Surrogate-model predictions

ML-r²SCAN+rVV10 gives CuZn (110) on top of LaGaO3 (010) (orthorhombic perovskite structure) (remark: this method failed a lab check: a work of adhesion's change between two substrates) an interfacial work of separation of 1.77 J m-2.
ML-r²SCAN+rVV10 gives trigonal Sb2Te (0001) on an α-V2C (010) substrate an interfacial work of separation of 2.12 J m-2.
ML-r²SCAN+rVV10 gives cubic NdSe (100) on a tetragonal AgGaS2 (101) substrate (remark: this method failed a lab check: work of separation) an interfacial work of separation of 1.28 J m-2.
ML-r²SCAN+rVV10 gives orthorhombic TiGe2 (001) on a cubic CuI (111)A substrate (remark: this method failed a lab check: work of separation) an interfacial work of separation of 0.84 J m-2.
ML-r²SCAN+rVV10 gives cubic DyH2 (111) on a hexagonal GaN (0001)A substrate (remark: this method failed a lab check: work of separation) an interfacial work of separation of 2.76 J m-2.
ML-r²SCAN+rVV10 gives Pm-3m TiTc(100) on Fm-3m HgPo(100) an interfacial work of separation of 3.01 J m-2.
ML-r²SCAN+rVV10 predicts that orthorhombic PtSi (011) on a D03 Fe3Al (110) substrate has an interfacial work of separation of 3.12 J m-2.
ML-r²SCAN+rVV10 gives Al (111) on top of WB (112) (α-MoB structure) (remark: this method has passed no lab check, and failed one on pairs that react) an interfacial work of separation of 2.93 J m-2.
ML-r²SCAN+rVV10 predicts that fcc Ag (100) on a perovskite Ti3AlC (111) substrate has an interfacial work of separation of 2.84 J m-2.
ML-r²SCAN+rVV10 gives fcc Ag (111) on an orthorhombic As2O5 (101) substrate (remark: this method failed a lab check: work of separation) an interfacial work of separation of 1.29 J m-2.
ML-r²SCAN+rVV10 gives cubic YP (100) on a L12 NbRh3 (100) substrate an interfacial work of separation of 3.6 J m-2.
ML-r²SCAN+rVV10 gives hexagonal LaCu2 (0001) on an orthorhombic Cu2SnTe3 (101) substrate an interfacial work of separation of 1.69 J m-2.
ML-r²SCAN+rVV10 gives cubic AlAs (110) on an orthorhombic MoO3 (100) substrate an interfacial work of separation of 0.94 J m-2.
ML-r²SCAN+rVV10 predicts that cubic TiC (100) on a trigonal Ag2F (01-11) substrate has an interfacial work of separation of 1.87 J m-2.
ML-r²SCAN+rVV10 predicts that monoclinic Pd7Se2 (001) on a cubic LaZn (100) substrate has an interfacial work of separation of 3.69 J m-2.
ML-r²SCAN+rVV10 predicts that cubic CsF (100) on a tetragonal ThOSe (001) substrate has an interfacial work of separation of 0.29 J m-2.
ML-r²SCAN+rVV10 predicts that 413 MAX phase AlTi4N3 (0001) on a 6H SiC (0001)B substrate (remark: this method failed a lab check: work of separation) has an interfacial work of separation of 6.18 J m-2.
ML-r²SCAN+rVV10 gives Al (001) on top of NbN (110) (rock salt structure) (remark: this method has passed no lab check, and failed one on pairs that react) an interfacial work of separation of 2.93 J m-2.
ML-r²SCAN+rVV10 predicts that orthorhombic NbB (001) on a CaCu5-type ThIr5 (11-21) substrate has an interfacial work of separation of 5.31 J m-2.
ML-r²SCAN+rVV10 gives ε-ZnO2H2 (001) on a trigonal MgI2 (0001) substrate an interfacial work of separation of 0.2 J m-2.
ML-r²SCAN+rVV10 gives Cr (110) on top of ZnTiO3 (10−14) (ilmenite structure) (remark: this method failed a lab check: a work of adhesion's change between two substrates) an interfacial work of separation of 2.25 J m-2.
ML-r²SCAN+rVV10 gives cubic FeS2 (100) on a cubic Si (100) substrate an interfacial work of separation of 1.78 J m-2.
ML-r²SCAN+rVV10 gives tetragonal W5Si3 (100) on a tetragonal TaO2 (100) substrate an interfacial work of separation of 1.57 J m-2.
ML-r²SCAN+rVV10 predicts that Pm-3m CoGa(110) on P4/mbm YB4(100) has an interfacial work of separation of 2.47 J m-2.